4H-SiC/a-Al$_{0.9}$Lu$_{0.1}$O$_{1.5}$ interface by ML-r2SCAN with hybrid band edges (remark: a learned potential made the glass; this method failed a lab check) => conduction band offset (Al$_{0.9}$Lu$_{0.1}$O$_{1.5}$ relative to 4H-SiC) 0.91 eV
Ge/a-Y$_{0.6}$Al$_{0.4}$O$_{1.5}$ interface by ML-r2SCAN with hybrid band edges (remark: a learned potential made the glass; this method failed a lab check) => conduction band offset (Y$_{0.6}$Al$_{0.4}$O$_{1.5}$ relative to Ge) 2.76 eV
GaN/a-Y$_{0.9}$Si$_{0.1}$O$_{1.13}$N$_{0.28}$ interface by ML-r2SCAN with hybrid band edges (remark: a learned potential made the glass; this method failed a lab check) => conduction band offset (Y$_{0.9}$Si$_{0.1}$O$_{1.13}$N$_{0.28}$ relative to GaN) 1.34 eV
4H-SiC/a-Ta$_{0.8}$Si$_{0.2}$S$_{2.06}$N$_{0.23}$ interface by ML-r2SCAN with hybrid band edges (remark: a learned potential made the glass; this method failed a lab check) => conduction band offset (Ta$_{0.8}$Si$_{0.2}$S$_{2.06}$N$_{0.23}$ relative to 4H-SiC) 0.42 eV
GaN/a-Ga$_{0.5}$B$_{0.5}$O$_{0.91}$N$_{0.39}$ interface by ML-r2SCAN with hybrid band edges (remark: a learned potential made the glass; this method failed a lab check) => conduction band offset (Ga$_{0.5}$B$_{0.5}$O$_{0.91}$N$_{0.39}$ relative to GaN) 1.97 eV
GaN/a-Si$_{0.8}$La$_{0.2}$O$_{1.9}$ interface by ML-r2SCAN with hybrid band edges (remark: a learned potential made the glass; this method failed a lab check) => conduction band offset (Si$_{0.8}$La$_{0.2}$O$_{1.9}$ relative to GaN) 3.59 eV
amorphous In0.7Ga0.3O1.5 on monolayer MoS2 by ML-r2SCAN with hybrid band edges (remark: a learned potential made the glass; this method failed a lab check) => conduction band offset (In$_{0.7}$Ga$_{0.3}$O$_{1.5}$ relative to MoS$_2$) -0.68 eV
Si/a-B$_{0.8}$Ba$_{0.2}$O$_{1.4}$ interface by ML-r2SCAN with hybrid band edges (remark: a learned potential made the glass; this method failed a lab check) => conduction band offset (B$_{0.8}$Ba$_{0.2}$O$_{1.4}$ relative to Si) 2.50 eV
GaN/a-Hf$_{0.8}$Al$_{0.2}$O$_{1.38}$N$_{0.35}$ interface by ML-r2SCAN with hybrid band edges (remark: a learned potential made the glass; this method failed a lab check) => conduction band offset (Hf$_{0.8}$Al$_{0.2}$O$_{1.38}$N$_{0.35}$ relative to GaN) 1.45 eV
InAlAs$_2$/a-Mg$_{0.6}$La$_{0.4}$O$_{1.2}$ interface by ML-r2SCAN with hybrid band edges (remark: a learned potential made the glass; this method failed a lab check) => conduction band offset (Mg$_{0.6}$La$_{0.4}$O$_{1.2}$ relative to InAlAs$_2$) 1.72 eV
4H-SiC/a-Ti$_{0.7}$Ta$_{0.3}$O$_{2.15}$ interface by ML-r2SCAN with hybrid band edges (remark: a learned potential made the glass; this method failed a lab check) => conduction band offset (Ti$_{0.7}$Ta$_{0.3}$O$_{2.15}$ relative to 4H-SiC) -0.18 eV
amorphous Ga0.9La0.1O1.5 on 4H-SiC by ML-r2SCAN with hybrid band edges (remark: a learned potential made the glass; this method failed a lab check) => conduction band offset (Ga$_{0.9}$La$_{0.1}$O$_{1.5}$ relative to 4H-SiC) -0.76 eV
InAs/a-Nb$_2$O$_5$ interface by ML-r2SCAN with hybrid band edges (remark: a learned potential made the glass; this method failed a lab check) => conduction band offset (Nb$_2$O$_5$ relative to InAs) 2.00 eV
Ga$_2$AsP/a-Mg$_{0.6}$Sb$_{0.4}$O$_{1.6}$ interface by ML-r2SCAN with hybrid band edges (remark: a learned potential made the glass; this method failed a lab check) => conduction band offset (Mg$_{0.6}$Sb$_{0.4}$O$_{1.6}$ relative to Ga$_2$AsP) -0.12 eV
InAs/a-Ga$_{0.8}$Ta$_{0.2}$O$_{1.7}$ interface by ML-r2SCAN with hybrid band edges (remark: a learned potential made the glass; this method failed a lab check) => conduction band offset (Ga$_{0.8}$Ta$_{0.2}$O$_{1.7}$ relative to InAs) 2.00 eV
GaP/a-Tm$_{0.7}$Ti$_{0.3}$O$_{1.3}$ interface by ML-r2SCAN with hybrid band edges (remark: a learned potential made the glass; this method failed a lab check; 4f levels left out) => conduction band offset (Tm$_{0.7}$Ti$_{0.3}$O$_{1.3}$ relative to GaP) 1.10 eV